# Properties predicted by machine learning

At the ML-HSE06+SOC level, AlAs0.875Sb0.125/In0.75Al0.25As on AlP0.25Sb0.75(001) (remark: this method failed a lab check) shows a ΔE_v (AlAs0.875Sb0.125 relative to In0.75Al0.25As) of -0.04 eV.

According to ML-HSE06+SOC, the interface of Ga0.25In0.75P with GaSb0.3125As0.6875, pseudomorphic on GaAs(110) (remark: this method failed a lab check) has a ΔE_v (In0.75Ga0.25P relative to GaAs0.6875Sb0.3125) of -0.82 eV.

According to ML-HSE06+SOC, Al0.125Ga0.875As0.375Sb0.625/In0.1875Ga0.8125As0.875P0.125 on Si(001) (remark: this method failed a lab check) has a ΔE_v (Al0.125Ga0.875As0.375Sb0.625 relative to In0.1875Ga0.8125As0.875P0.125) of 0.75 eV.

According to ML-HSE06+SOC, In0.75Ga0.25As/Al0.75Ga0.25As on InP(001) (remark: this method failed a lab check) has a ΔE_v (In0.75Ga0.25As relative to Al0.75Ga0.25As) of 0.31 eV.

According to ML-HSE06+SOC, Al0.4375Ga0.5625As0.375P0.625/In0.75Al0.25As on InP(001) (remark: this method failed a lab check) has a ΔE_v (Al0.4375Ga0.5625As0.375P0.625 relative to In0.75Al0.25As) of -0.12 eV.

At the ML-HSE06+SOC level, the interface of Al0.8125In0.1875Sb with Ga0.6875Al0.3125Sb, pseudomorphic on AlAs0.375Sb0.625(001) (remark: this method failed a lab check) shows a ΔE_v (In0.1875Al0.8125Sb relative to Al0.3125Ga0.6875Sb) of -0.16 eV.

At the ML-HSE06+SOC level, Al0.4375Ga0.5625As/In0.125Al0.875As on Ge(110) (remark: this method failed a lab check) shows a ΔE_v (Al0.4375Ga0.5625As relative to In0.125Al0.875As) of 0.18 eV.

According to ML-HSE06+SOC, the interface of In0.5Al0.0625Ga0.4375As with GaSb0.8125As0.1875, pseudomorphic on InP(001) (remark: this method failed a lab check) has a ΔE_v (In0.5Al0.0625Ga0.4375As relative to GaAs0.1875Sb0.8125) of -0.71 eV.

At the ML-HSE06+SOC level, the interface of Ga0.25In0.75P with AlP, pseudomorphic on GaAs(001) (remark: this method failed a lab check) shows a ΔE_v (In0.75Ga0.25P relative to AlP) of 0.50 eV.

At the ML-HSE06+SOC level, the interface of GaSb0.125As0.875 with ZnSe0.8125S0.1875, pseudomorphic on GaAs(110) (remark: this method failed a lab check) shows a ΔE_v (GaAs0.875Sb0.125 relative to ZnS0.1875Se0.8125) of 1.25 eV.

According to ML-HSE06+SOC, the interface of Ga0.6875In0.3125N with Ga0.5Al0.5N, pseudomorphic on In0.25Al0.75N(10−10) (remark: this method failed a lab check) has a ΔE_v (In0.3125Ga0.6875N relative to Al0.5Ga0.5N) of 0.65 eV.

At the ML-HSE06+SOC level, the interface of AlP0.375As0.625 with Ga0.8125Al0.1875As, pseudomorphic on In0.1875Ga0.8125P(001) (remark: this method failed a lab check) shows a ΔE_v (AlAs0.625P0.375 relative to Al0.1875Ga0.8125As) of -0.71 eV.

At the ML-HSE06+SOC level, the interface of Cd0.875Mg0.125S0.75Te0.25 with In0.4375Al0.4375Ga0.125As, pseudomorphic on In0.625Al0.375As(001) (remark: this method failed a lab check) shows a ΔE_v (Cd0.875Mg0.125S0.75Te0.25 relative to In0.4375Al0.4375Ga0.125As) of -0.57 eV.

At the ML-HSE06+SOC level, In0.125Ga0.875As0.6875P0.3125/In0.1875Al0.8125As0.5625P0.4375 on GaAs(001) (remark: this method failed a lab check) shows a ΔE_v (In0.125Ga0.875As0.6875P0.3125 relative to In0.1875Al0.8125As0.5625P0.4375) of 0.52 eV.

At the ML-HSE06+SOC level, the interface of Al0.875Ga0.125P0.125Sb0.875 with AlSb0.375As0.625, pseudomorphic on GaSb(001) (remark: this method failed a lab check) shows a ΔE_v (Al0.875Ga0.125P0.125Sb0.875 relative to AlAs0.625Sb0.375) of 0.15 eV.

According to ML-HSE06+SOC, the interface of Ga0.4375In0.5625As with In0.5Ga0.5As0.1875P0.8125, pseudomorphic on Ge0.875Sn0.125(110) (remark: this method failed a lab check) has a ΔE_v (In0.5625Ga0.4375As relative to In0.5Ga0.5As0.1875P0.8125) of 0.46 eV.

According to ML-HSE06+SOC, the interface of AlP0.6875As0.3125 with Al0.3125Ga0.6875As0.1875P0.8125, pseudomorphic on Al0.8125Ga0.1875As(001) (remark: this method failed a lab check) has a ΔE_v (AlAs0.3125P0.6875 relative to Al0.3125Ga0.6875As0.1875P0.8125) of -0.37 eV.

At the ML-HSE06+SOC level, the interface of In0.25Al0.4375Ga0.3125As0.5P0.5 with In0.1875Al0.375Ga0.4375As, pseudomorphic on Al0.8125Ga0.1875As(110) (remark: this method failed a lab check) shows a ΔE_v (In0.25Al0.4375Ga0.3125As0.5P0.5 relative to In0.1875Al0.375Ga0.4375As) of -0.34 eV.

At the ML-HSE06+SOC level, the interface of Al0.8125In0.1875As with In0.5Al0.25Ga0.25As0.5625Sb0.4375, pseudomorphic on GaAs0.1875Sb0.8125(110) (remark: this method failed a lab check) shows a ΔE_v (In0.1875Al0.8125As relative to In0.5Al0.25Ga0.25As0.5625Sb0.4375) of -0.52 eV.

At the ML-HSE06+SOC level, GaAs/Hg0.0625Mg0.9375S on GaP(110) (remark: this method failed a lab check) shows a ΔE_v (GaAs relative to Hg0.0625Mg0.9375S) of 2.39 eV.

According to ML-HSE06+SOC, ZnS0.1875Te0.8125/In0.25Ga0.75P0.375Sb0.625 on InP(001) (remark: this method failed a lab check) has a ΔE_v (ZnS0.1875Te0.8125 relative to In0.25Ga0.75P0.375Sb0.625) of -0.60 eV.

According to ML-HSE06+SOC, the interface of MgS0.6875Se0.1875Te0.125 with GaP0.4375As0.5625, pseudomorphic on InP(001) (remark: this method failed a lab check) has a ΔE_v (MgS0.6875Se0.1875Te0.125 relative to GaAs0.5625P0.4375) of -1.52 eV.

According to ML-HSE06+SOC, the interface of Ga0.9375Al0.0625As with AlAs, pseudomorphic on Ge(110) (remark: this method failed a lab check) has a ΔE_v (Al0.0625Ga0.9375As relative to AlAs) of 0.56 eV.

According to ML-HSE06+SOC, the interface of GaSb with Ga0.875Al0.125Sb, pseudomorphic on In0.6875Ga0.3125As(001) (remark: this method failed a lab check) has a ΔE_v (GaSb relative to Al0.125Ga0.875Sb) of 0.05 eV.